Rough figures, taken from calculations and perturbed at random

{"formula": "monoclinic HfO2", "sg": "P21/c", "case": "W on the Hf site next to an O interstitial", "xc": "approximate HSE06", "remark": "the host may rearrange around W_Hf–O_i(-4)", "reaction energy gain for W_Hf(-1) + O_i(-2) + e⁻ → W_Hf–O_i(-4) [eV]": 0.11}